Estimated by a model fitted to DFT

At the estimated r²SCAN+rVV10 level, Pm(0001) [P6_3/mmc] with an Ag3Sn(001) [Pmmn] overlayer shows a work of separation of 2.4 J/m2.

At the estimated r²SCAN+rVV10 level, LaNbO4(110) [C2/c] with a Cu(100) [Fm-3m] overlayer (remark: this method failed a lab check: work of separation) shows a work of separation of 0.9 J/m2.

At the estimated r²SCAN+rVV10 level, I41/amd Sn(110) on R-3m Cs2O(10-14) (remark: this method failed a lab check: work of separation) shows a work of separation of 0.8 J/m2.

According to estimated r²SCAN+rVV10, PtSi(100) [Pnma] with a V2AlC(0001) [P6_3/mmc] overlayer has a work of separation of 4.4 J/m2.

According to estimated r²SCAN+rVV10, Li2ZrF6(10-11) [P-31m] with a Li(110) [Im-3m] overlayer (remark: this method failed a lab check: work of separation) has a work of separation of 0.7 J/m2.

According to estimated r²SCAN+rVV10, GaSb(100) [F-43m] with an Ag2ZnSnS4(001) [I-42m] overlayer has a work of separation of 0.7 J/m2.

At the estimated r²SCAN+rVV10 level, Zr5Ge3(0001) [P6_3/mcm] with a Mg(10-10) [P6_3/mmc] overlayer shows a work of separation of 1.9 J/m2.

According to estimated r²SCAN+rVV10, P42/mnm Ti2N(111) on Fm-3m Ca(100) has a work of separation of 1.8 J/m2.